a-Ga–Ge–Sb–Se–S (27 at.% Ga, 12 at.% Ge, 10 at.% Sb, 8 at.% Se and 43 at.% S) was studied in ML-r2SCAN+D3 (remark: a learned potential made the glass), where its predicted energy gap excluding band tails equals 1.8 eV.
Within ML-HSE06 hybrid DFT, amorphous Si9Ga5Se86 (remark: a learned potential made the glass) is found to have a predicted energy gap excluding band tails of 2.2 eV.
amorphous Ge16Sb25Si11Te43Se5 was studied in ML-r2SCAN+D3 (remark: a learned potential made the glass), where its predicted energy gap excluding band tails equals 1.1 eV.
amorphous As64Mg26Ti10 oxynitride with 11% N was studied in ML-r2SCAN meta-GGA (remark: a learned potential made the glass), where its predicted band gap (tail states included) equals 2.7 eV.
Within ML-HSE06 hybrid DFT, a-Mg0.35Ta0.33Ge0.32Ox (remark: a learned potential made the glass) is found to have a predicted band gap (tail states included) of 4.9 eV.
amorphous Sb90Mg10 oxide was studied in ML-r2SCAN meta-GGA (remark: a learned potential made the glass), where its predicted band gap (tail states included) equals 2.4 eV.
Within ML-HSE06 hybrid DFT, a-Si-Ti-O-N (cation ratio Si:Ti = 91:9, N/(N+O) = 0.23) (remark: a learned potential made the glass) is found to have a predicted band gap (tail states included) of 3.4 eV.
Within ML-HSE06 hybrid DFT, a-Si–Sb–Se–S (39 at.% Si, 17 at.% Sb, 20 at.% Se and 24 at.% S) (remark: a learned potential made the glass) is found to have a predicted energy gap excluding band tails of 2.1 eV.
a-Ga–As–Se (13 at.% Ga, 24 at.% As and 63 at.% Se) was studied in ML-r2SCAN+D3 (remark: a learned potential made the glass), where its predicted energy gap excluding band tails equals 1.6 eV.
a-Si-Sr-Ti-O-N (cation ratio Si:Sr:Ti = 81:13:6, N/(N+O) = 0.07) was studied in ML-HSE06 hybrid DFT (remark: a learned potential made the glass), where its predicted band gap (tail states included) equals 4.0 eV.
Within ML-HSE06 hybrid DFT, a-Ge–Te (18 at.% Ge and 82 at.% Te) (remark: a learned potential made the glass) is found to have a predicted energy gap excluding band tails of 1.2 eV.
Within ML-r2SCAN+D3, a-Mg–Se (48 at.% Mg and 52 at.% Se) (remark: a learned potential made the glass) is found to have a predicted energy gap excluding band tails of 2.7 eV.
a-Si-Al-O-N (cation ratio Si:Al = 60:40, N/(N+O) = 0.07) was studied in ML-r2SCAN meta-GGA (remark: a learned potential made the glass), where its predicted band gap (tail states included) equals 4.1 eV.
a-Ge–Si–Se (11 at.% Ge, 13 at.% Si and 76 at.% Se) was studied in ML-r2SCAN+D3 (remark: a learned potential made the glass), where its predicted energy gap excluding band tails equals 1.9 eV.
Within ML-HSE06 hybrid DFT, a-Si-La-Y-O-N (cation ratio Si:La:Y = 55:40:5, N/(N+O) = 0.26) (remark: a learned potential made the glass) is found to have a predicted band gap (tail states included) of 4.4 eV.
Within ML-HSE06 hybrid DFT, amorphous Al44Sr41Ge15 oxide (remark: a learned potential made the glass) is found to have a predicted band gap (tail states included) of 4.8 eV.
Within ML-r2SCAN meta-GGA, amorphous Sc34Si32Ta29Al5 oxynitride with 28% N (remark: a learned potential made the glass) is found to have a predicted band gap (tail states included) of 2.9 eV.
a-Ge–Si–As–Te (8 at.% Ge, 4 at.% Si, 28 at.% As and 60 at.% Te) was studied in ML-HSE06 hybrid DFT (remark: a learned potential made the glass), where its predicted energy gap excluding band tails equals 1.4 eV.
amorphous Ge29Si10Se42S19 was studied in ML-HSE06 hybrid DFT (remark: a learned potential made the glass), where its predicted energy gap excluding band tails equals 2.4 eV.
Within ML-HSE06 hybrid DFT, amorphous Ge87Sc13 oxide (remark: a learned potential made the glass) is found to have a predicted band gap (tail states included) of 4.7 eV.
Within ML-HSE06 hybrid DFT, amorphous Si58Sr32Ta5Ti5 oxide (remark: a learned potential made the glass) is found to have a predicted band gap (tail states included) of 4.8 eV.
amorphous germanium tin oxide (Sn/(Ge+Sn) = 0.42) was studied in ML-r2SCAN meta-GGA (remark: a learned potential made the glass), where its predicted band gap (tail states included) equals 2.9 eV.
amorphous As oxynitride with 28% N was studied in ML-HSE06 hybrid DFT (remark: a learned potential made the glass), where its predicted band gap (tail states included) equals 3.2 eV.
Within ML-HSE06 hybrid DFT, a-Si-Ta-Y-O-N (cation ratio Si:Ta:Y = 41:41:18, N/(N+O) = 0.4) (remark: a learned potential made the glass) is found to have a predicted band gap (tail states included) of 3.5 eV.
Within ML-r2SCAN meta-GGA, a-Si-Mg-Sc-Y-O-N (cation ratio Si:Mg:Sc:Y = 41:35:19:5, N/(N+O) = 0.06) (remark: a learned potential made the glass) is found to have a predicted band gap (tail states included) of 3.8 eV.
Within ML-r2SCAN meta-GGA, amorphous Mg56Ta44 oxide (remark: a learned potential made the glass) is found to have a predicted band gap (tail states included) of 3.9 eV.
amorphous Mg58Al22As20 oxynitride with 21% N was studied in ML-r2SCAN meta-GGA (remark: a learned potential made the glass), where its predicted band gap (tail states included) equals 2.8 eV.
Within ML-HSE06 hybrid DFT, amorphous germanium-tellurium (25 at.% Ge and 75 at.% Te) (remark: a learned potential made the glass) is found to have a predicted energy gap excluding band tails of 1.2 eV.
Within ML-r2SCAN meta-GGA, amorphous Al49Si32Mg19 oxide (remark: a learned potential made the glass) is found to have a predicted band gap (tail states included) of 4.2 eV.
Within ML-HSE06 hybrid DFT, amorphous Si48La29Y23 oxide (remark: a learned potential made the glass) is found to have a predicted band gap (tail states included) of 5.7 eV.
Within ML-r2SCAN+D3, a-Ga–As–Te–S (42 at.% Ga, 28 at.% As, 16 at.% Te and 14 at.% S) (remark: a learned potential made the glass) is found to have a predicted energy gap excluding band tails of 1.6 eV.
amorphous Te27Si4S69 was studied in ML-HSE06 hybrid DFT (remark: a learned potential made the glass), where its predicted energy gap excluding band tails equals 2.0 eV.